Surrogate-model predictions

At the ML-HSE06 level, a Zn vacancy beside Ag replacing a Zn atom in wurtzite ZnO in P63mc shows a binding energy (positive if they attract) (Ag_Zn(0) + v_Zn(0) → Ag_Zn–v_Zn(0)) of 0.8 eV. According to estimated HSE06, the Mn interstitial as a nearest neighbour of In occupying one Al site in zinc-blende AlAs has a binding energy of the pair in charge state +1 of 0.13 eV.